Estimated by a model fitted to DFT

crystal; symmetry; system; theory; remark; result
zinc-blende ZnSe; #216; interstitial Cr diffusion, 2+ charge state; estimated r2SCAN; -; migration barrier 0.68 eV
monoclinic HfO2; -; N at an interstitial site adjacent to an Y-for-Hf substitution; ML-predicted HSE06; shallow levels aren't counted; ε(−/0) − E_v 2.82 eV
monoclinic ZrO2; P21/c; La on Zr's site next to interstitial Cl; ML-HSE06; -; pairing energy (La_Zr^{+} + Cl_i^{2+} → (La_Zr-Cl_i)^{3+}, energy released on pairing) 0.75 eV
alpha-Al2O3; #167; Li-for-Al substitution adjacent to a C-for-O substitution; ML-HSE06; -; pairing energy (Fermi level at the valence band maximum, energy released on pairing) 2.77 eV